Learned estimates of DFT results for known or invented materials (not first-principles results):

compound, functional, rigid work of separation [J/m²]
PtTe2/1L MoS2, ML-r2SCAN+rVV10, 0.28
MoSi2(110)/1L MoSSe (Se side down), ML-r2SCAN+rVV10, 0.77
monolayer PdS2 on TiN(100), ML-r2SCAN+rVV10, 1.14
Zn(0001)/1L SnS, ML-r2SCAN+rVV10, 0.54
Cu3Au(111)/1L WS2, ML-r2SCAN+rVV10, 0.71
Ta(111)/1L SnSe2, ML-r2SCAN+rVV10, 7.43
TiN(100)/1L PtSe2, ML-r2SCAN+rVV10, 1.02
monolayer WSi2N4 on Pt(100), ML-r2SCAN+rVV10, 0.59
NbSe2/1L WSSe (S side down), ML-r2SCAN+rVV10, 0.30
Pt(100)/1L PdS2, ML-r2SCAN+rVV10, 1.92
monolayer InSe on TiN(110), ML-r2SCAN+rVV10, 2.42
Ag(111)/1L HfS2, ML-r2SCAN+rVV10, 0.74